crystal  functional  remark  E_form [eV atom⁻¹]
Si14.3Ta9.5Al6.6Ti6.2O40.5N22.8 glass  ML-r2SCAN meta-GGA  a learned potential made the glass  -2.24
amorphous Sb85Y10Sr5 oxynitride with 14% N  ML-r2SCAN meta-GGA  a learned potential made the glass  -1.73
Si20.4La14.4Al5.2O39.6N20.4 glass  ML-r2SCAN meta-GGA  a learned potential made the glass  -2.59
Mg29.4Al16.5O54.1 glass  ML-r2SCAN meta-GGA  a learned potential made the glass  -2.91
silicon-arsenic-selenium-sulfur glass (8 at.% Si, 29 at.% As, 10 at.% Se and 53 at.% S)  ML-r²SCAN+D3  a learned potential made the glass  -0.18
amorphous Si75Sr25 oxynitride with 17% N  ML-r2SCAN meta-GGA  a learned potential made the glass  -2.67
Si23.5Mg17O50.6N8.9 glass  ML-r2SCAN meta-GGA  a learned potential made the glass  -2.61
gallium-germanium-selenium glass (21 at.% Ga, 50 at.% Ge and 29 at.% Se)  ML-r²SCAN+D3  a learned potential made the glass  -0.22
amorphous Si53Sc34Sr13 oxide  ML-r2SCAN meta-GGA  a learned potential made the glass  -3.24
Al16.7La11Si10.2O62 glass  ML-r2SCAN meta-GGA  a learned potential made the glass  -3.28
Al17Ti10.5Si8.7O63.8 glass  ML-r2SCAN meta-GGA  a learned potential made the glass  -3.05
amorphous Mg49Al31Ta20 oxide  ML-r2SCAN meta-GGA  a learned potential made the glass  -2.98